formula; space group; method; estimated bandgap energy [eV]
V8IrRh4Au3; No. 160; ML-r²SCAN; 0.00
Cr2P4Ru3Au8; P-3; ML-r²SCAN+rVV10; 0.00
HfSe4Te; No. 63; ML-r²SCAN+D4; 0.34
NaZn3MnO6; No. 5; ML-r²SCAN; 0.00
Fe7Mg; P4/mmm; ML-r²SCAN+rVV10; 0.00
ScTiVGe6; No. 65; ML-r²SCAN+rVV10; 0.00
AgPd2Al5O8(OH)2; No. 10; ML-r²SCAN; 0.52
MgNbMoO6; No. 102; ML-r²SCAN+U+rVV10; 1.60
Y4In9Cu3Pd28; No. 38; ML-r²SCAN; 0.00
CuIn3Ge2; No. 12; ML-r²SCAN; 0.00
PdSO4; C2/c; ML-r²SCAN; 1.55
MgSr8Ru4; No. 12; ML-r²SCAN; 0.00